These calculated values have been blurred a little, so none is exact

## SiC in P63mc, H(i) [+1], 4H
approximate r2SCAN results
rate-limiting migration barrier (within the (0 0 1) plane): 0.84 eV

## TaN in P-6m2, vacancy-mediated rhenium diffusion, WC-type, on Ta's site, paired with a vacancy of Ta
approximate r2SCAN results
rate-limiting migration barrier (within the (0 0 1) plane): 3.88 eV

## hexagonal La2O3, Au on interstitial sites in the -1 charge state
approximate r2SCAN results
remark: In r2SCAN a form with the displaced host atom further from the guest, or the host further rearranged, lies up to 0.2 eV below the lowest compact form
migration barrier (within the (0 0 1) plane): 1.08 eV

## GeO2, N on O moving with a neighbouring V_O, q = -1, α-quartz
approximate r2SCAN results
remark: At the highest saddle the closed shell isn't the lowest electronic state
migration barrier (in all three dimensions): 3.62 eV

## MgO, Cl on O moving with a neighbouring V_O [+1], rock-salt
approximate r2SCAN results
remark: At the highest saddle the closed shell isn't the lowest electronic state
migration energy (in all three dimensions): 4.9 eV

## ZnO in P63mc, Sb migration by the interstitial mechanism, wurtzite, charge +3
approximate HSE06 results
remark: In r2SCAN a form with the displaced host atom further from the guest, or the host further rearranged, lies up to 0.3 eV below the lowest compact form
migration barrier (within the (0 0 1) plane): 1.01 eV

## rutile SnO2, La in interstitial configuration, q = +3
approximate HSE06 results
remark: The lowest form's or the saddle's largest moves, in the smaller cell and then in HSE06, add up to over 0.8 Å, so HSE06's value is less sure
energy barrier for diffusion (excluding formation) (in all three dimensions): 1.85 eV

## CaF2, Zn on the Ca site paired with a Ca vacancy in charge state -2, fluorite-type
approximate r2SCAN results
hopping barrier for long-range diffusion (in all three dimensions): 1.51 eV

## TiO2 in I41/amd, W_int(+4), anatase
approximate r2SCAN results
migration enthalpy (in all three dimensions): 1.94 eV

## AlN in P63mc, interstitial Si diffusion, wurtzite, charge 0
approximate r2SCAN results
migration barrier (within the (0 0 1) plane): 0.55 eV

## GaP, interstitial Ta atom with charge +2, zinc-blende, unpaired electrons: 3
approximate HSE06 results
remark: If the spin changes on the way, to 1 unpaired electrons, the barrier in r2SCAN could be as low as 1.89 eV; If the spin changes on the way, to 1 unpaired electrons, the barrier in HSE06 could be as low as 2.06 eV
migration barrier (in all three dimensions): 2.15 eV

## Sc2O3, +1 state of the F_O-V_O pair, bixbyite
approximate r2SCAN results
remark: At the highest saddle the closed shell isn't the lowest electronic state
long-range migration barrier (in all three dimensions): 2.26 eV

## YOF, interstitial Pt atoms in charge state 0, rhombohedral
approximate HSE06 results
migration energy (within the (0 0 1) plane): 1.23 eV

## bixbyite Y2O3, S_O with a neighbouring V_O, q = 0
approximate r2SCAN results
remark: At the highest saddle the closed shell isn't the lowest electronic state
migration barrier (in all three dimensions): 2.15 eV

## ZrSiO4 in I41/amd, vacancy-assisted F on O sites (with V_O), q = +1, zircon-type
approximate r2SCAN results
remark: At the highest saddle the closed shell isn't the lowest electronic state
long-range migration barrier (in all three dimensions): 4.44 eV

## ZrO2 in P21/c, La migration by the interstitial mechanism, monoclinic, charge +3
approximate r2SCAN results
long-range migration barrier (along [1 -1 0]): 1.91 eV

## CdTe in F-43m, migration of interstitial Li, zinc-blende, charge +1
approximate r2SCAN results
migration barrier (in all three dimensions): 0.69 eV

## orthorhombic YF3, Al interstitial in the +3 charge state
approximate r2SCAN results
migration barrier (along [0 1 0]): 2.38 eV

## Si in Fd-3m, O hopping via vacancies, diamond-cubic, on Si's site, paired with a vacancy of Si, charge -1, unpaired electrons: 1
approximate HSE06 results
remark: The program warned of excitonic_instability at the lowest form or on the highest hop, so an electronic state may not be the lowest; In HSE06 the form with 3 unpaired electrons is 0.09 eV lower, and its own barrier is 2.28 eV
migration energy (in all three dimensions): 1.75 eV

## zinc-blende AlAs, Cu interstitial carrying total charge +1
approximate r2SCAN results
energy barrier for diffusion (excluding formation) (in all three dimensions): 0.53 eV

## zinc-blende ZnS, Ni_Zn-V_Zn pair, q = -2, unpaired electrons: 2
approximate HSE06 results
migration barrier (in all three dimensions): 1.12 eV

## Al2O3 in C2/m, migration of interstitial Fe, θ-phase, charge +1, unpaired electrons: 3
approximate r2SCAN results
kinetic barrier to long-range diffusion (along [0 1 0]): 0.36 eV

## MoS2 in P63/mmc, N on the S site paired with a S vacancy, q = +1, bulk 2H
approximate r2SCAN results
remark: In r2SCAN, at the highest saddle, a mostly empty level lies below the host's valence edge, so the defect may not quite hold this charge there
kinetic barrier to long-range diffusion (within the (0 0 1) plane): 3.79 eV

## W in Im-3m, vanadium migration by the vacancy mechanism, bcc, on W's site, paired with a vacancy of W
approximate r2SCAN meta-GGA results
3D migration barrier: 1.92 eV

## BN, P_N–V_N complex, q = +1, hexagonal
approximate HSE06 results
kinetic barrier to long-range diffusion (within the (0 0 1) plane): 5.39 eV

## β-Ga2O3, +3 state of the interstitial Al atom
approximate HSE06 results
energy barrier for diffusion (excluding formation) (along [0 0 1]): 0.71 eV

## rock-salt TiN, W_Ti with a neighbouring V_Ti
approximate r2SCAN results
migration barrier (in all three dimensions): 4.14 eV

## Si3N4, B(i)^+1, β-phase
approximate r2SCAN results
migration barrier (along [0 0 1]): 0.49 eV

## ZnSe, S_Se + V_Se complex in charge state 0, zinc-blende
approximate HSE06 results
kinetic barrier to long-range diffusion (in all three dimensions): 2.47 eV

## WSe2 in P63/mmc, Mo interstitial in charge state +2, bulk 2H, unpaired electrons: 4
approximate HSE06 results
remark: r2SCAN's barrier changed by -0.13 eV from the smaller supercell to the larger, so it may not be converged in the cell's size
energy barrier for diffusion (excluding formation) (within the (0 0 1) plane): 0.32 eV